Estimated by a model fitted to DFT

Calculations on the Ti<sub>Hf</sub>-Ta<sub>Zr</sub> complex in ZrHfO<sub>4</sub> (Pc) (an ordered alloy) with ML-estimated HSE06 yield a binding energy for (Ta<sub>Zr</sub>–Ti<sub>Hf</sub>)′′′ from Ta<sub>Zr</sub>′ + Ti<sub>Hf</sub>′′ (energy cost of separating the pair) of -0.08 eV.
With ML-predicted HSE06, we obtain for the Na<sub>i</sub>-F<sub>i</sub> complex in HfO<sub>2</sub> (Pca2<sub>1</sub>) a binding energy for E<sub>F</sub> = E<sub>v</sub> + E<sub>g</sub>/2 (energy cost of separating the pair) of 0.5 eV.
With ML-HSE06, we obtain for the Sb<sub>Mg</sub>-Cl<sub>O</sub> complex in B1 MgO a binding energy for neutral pair from neutral constituents (energy cost of separating the pair) of 2 eV.
Calculations on the Mn<sub>i</sub>-Si<sub>Ga</sub> complex in ZnGaInO<sub>4</sub> (P2/m) (an ordered alloy) with estimated HSE06 yield a binding energy for neutral pair from neutral constituents (energy cost of separating the pair) of 0.15 eV.
With estimated HSE06, we obtain for vanadium replacing Si neighboring vanadium replacing Si in 4H-SiC (P6<sub>3</sub>mc) a binding energy for (vanadium<sub>Si</sub>–vanadium<sub>Si</sub>)′ from vanadium<sub>Si</sub>′ + vanadium<sub>Si</sub><sup>×</sup> (energy cost of separating the pair) of 0.41 eV.
With estimated HSE06, we obtain for the Cd<sub>In</sub>-As<sub>In</sub> complex in zinc blende InP a binding energy for (As<sub>In</sub>–Cd<sub>In</sub>)<sup>•</sup> from As<sub>In</sub><sup>••</sup> + Cd<sub>In</sub>′ (energy cost of separating the pair) of 0.65 eV.
With estimated HSE06, we obtain for the Zr<sub>Al</sub>-Sn<sub>Al</sub> complex in α-Al<sub>2</sub>O<sub>3</sub> a binding energy for (Sn<sub>Al</sub>–Zr<sub>Al</sub>)′′ from Sn<sub>Al</sub>′ + Zr<sub>Al</sub>′ (energy cost of separating the pair) of 1.04 eV.
Calculations on W on La's site next to interstitial Mn in hexagonal La2O3 (P-3m1) with ML-predicted HSE06 yield a binding energy for (W<sub>La</sub>–Mn<sub>i</sub>)<sup>•</sup> from W<sub>La</sub><sup>•</sup> + Mn<sub>i</sub><sup>×</sup> (energy cost of separating the pair) of 1.14 eV.